# Neural-network predictions for possibly hypothetical materials (not calculations)

R-3m PtCoO2(0001) on R3m InGaZnO4(11-20); ML-r2SCAN+rVV10 with HSE06 band edges (remark: this method failed a lab check); electron injection barrier: 0.3 eV
Pnma Ca₂Si(100) covered by P-3m1 Ni₂In₃(10-10), coincidence cell 2; ML-r2SCAN+rVV10 with HSE06 band edges (remark: this method failed a lab check); electron injection barrier: 0.4 eV
I4/mmm Ca₄P₂O(001) covered by Im-3m W(110); ML-r2SCAN+rVV10 with HSE06 band edges (remark: this method failed a lab check); electron injection barrier: 0.0 eV
I-42d AgInSe₂(110) covered by Cmcm ScGe(010); ML-r2SCAN+rVV10 with HSE06 band edges (remark: this method failed a lab check); electron injection barrier: -0.2 eV
F-43m GaAs(100) covered by Im-3m Nb(110); ML-r2SCAN+rVV10 with HSE06 band edges (remark: this method failed a lab check); electron injection barrier: 0.9 eV
I4/mmm Pt2Si(101) on P-3m1 BaMg2As2(0001); ML-r2SCAN+rVV10 with HSE06 band edges (remark: this method failed a lab check); electron injection barrier: 0.7 eV
Pm-3m SrMg(100) on Fm-3m MgO(100); ML-r2SCAN+rVV10 with HSE06 band edges (remark: this method failed a lab check); electron injection barrier: 2.5 eV
Pnma GeSe(100) covered by C2/m Ni₃Sn₄(001); ML-r2SCAN+rVV10 with HSE06 band edges (remark: this method failed a lab check); electron injection barrier: 0.7 eV